A fitted model's guesses

compound & symmetry & functional & remark & result \\
\hline
germanium(110) covered by NbRh₃ & - & ML-r2SCAN with HSE06 band edges & this method failed a lab check & Schottky barrier to the valence band 0.05 eV \\
FrAsWO₆ & P312 & ML-DFT-r2SCAN & - & me* (DOS) 1.08 m0 \\